All results below come from a machine-learned surrogate that estimates what the named method would give; none is a calculation or measurement. Some random noise has been added.

Note that the ML-predicted HSE06 neutral complex binding energy for the La_Si substitutional defect in the first coordination shell of Pd on the Si sublattice in 3C-SiC is about 0.6 eV.
ML-predicted HSE06 puts the pairing energy (isolated neutral defects minus neutral pair, positive if bound) for SrTiO3 (I4/mcm) with one Cl atom in an interstitial position sitting right next to a single Au interstitial at 1.6 eV.
We report the ML-predicted HSE06 binding energy (drop in energy from two distant neutral defects to one neutral pair) for Ni at a site normally held by Ca in the first coordination shell of an extra Co atom between lattice sites in fluorite CaF2 as 3.16 eV.
Turning to S substituting for O next to substitutional Cr on the Zr site in ZrO2 (remark: all defects neutral), the ML-predicted HSE06 pairwise binding energy amounts to 1.7 eV.
With ML-predicted HSE06, the binding energy (neutral pair relative to its separate neutral parts, positive if bound) for N on the As sublattice immediately neighbouring the C-on-As substitution in zinc-blende AlAs is 0.03 eV.
ML-predicted HSE06 | bixbyite Sc2O3 with Se occupying one O site sitting right next to the Zn interstitial | complex binding energy (sum of the two neutral formation energies minus that of the neutral pair) | 1.1 eV
Based on ML-predicted HSE06, the defect-defect binding energy for the Ti interstitial and Sr occupying one In site side by side in zinc-blende InP (remark: all defects neutral) is estimated at about 2.3 eV.
With the ML-predicted HSE06 functional, the binding energy (energy released when two neutral defects form a neutral pair) for Zn occupying one Ga site and Pt substituting for Ga in adjacent positions in the zinc-blende GaSb lattice works out to 0.1 eV.
With the ML-predicted HSE06 functional, the pair dissociation energy (energy needed to split the neutral pair into isolated neutral defects) for interstitial W in the first coordination shell of the Sc_Sn substitutional defect in SnO (P4/nmm) works out to about -0.55 eV.
If ML-predicted HSE06 is used for MoS2 (P63/mmc) in which the Mo vacancy has captured interstitial Au, the resulting pair binding energy (neutral charge states, negative if unbound) is 2.34 eV.
Note that the ML-predicted HSE06 pair dissociation energy (energy needed to split the neutral pair into isolated neutral defects) for the B interstitial and the Zr-on-Si substitution in adjacent positions in the Si3N4 lattice is 2.18 eV.
Evaluating the defect-defect binding energy for the nearest-neighbour pair of the C interstitial and one La atom in place of a host Ga atom in In0.5Ga0.5As, with In and Ga in alternate (001) planes (the real alloy is mostly random) (remark: all defects neutral) with ML-predicted HSE06 gives 0.84 eV.
Density functional theory with ML-predicted HSE06 puts the pair binding strength (energy by which the neutral pair lies below its separate neutral constituents) for La2O3 (P-3m1) containing the Pd interstitial and the Y-on-La substitution as nearest neighbours at 1.3 eV.
Q: What is the ML-predicted HSE06 pairwise binding energy for an interstitial Ru atom adjacent to a single Te atom replacing O in wurtzite ZnO (remark: all defects neutral)? A: 0.2 eV.
Entry for the nearest-neighbour configuration of a single Hf interstitial and Sn on the Sc sublattice in Sc2O3 (Ia-3) (remark: all defects neutral): ML-predicted HSE06 pairwise binding energy = 0.81 eV.
The pair dissociation energy (energy needed to split the neutral pair into isolated neutral defects) for the As_N substitutional defect directly beside an empty N lattice site in orthorhombic Si2N2O, according to ML-predicted HSE06, is about 1.33 eV.
The neutral-state binding energy for one Co atom in an interstitial position and Cr at an interstitial site side by side in anatase TiO2, according to ML-predicted HSE06, is 0.0 eV.
In this work, the defect-pair binding energy for the Bi_Al substitutional defect paired with a vacancy on the O sublattice at nearest-neighbour distance in α-Al2O3 (remark: all defects neutral) at the ML-predicted HSE06 level is about 3.7 eV.
